Estimated by a model fitted to DFT

surrogate HSE06 gives a nearest-neighbor pair of an O_i interstitial and Ag substituting for Hf in monoclinic HfO2 in P21/c (remark: shallow levels aren't counted) a thermodynamic -3/-5 level above the valence band of 3.11 eV.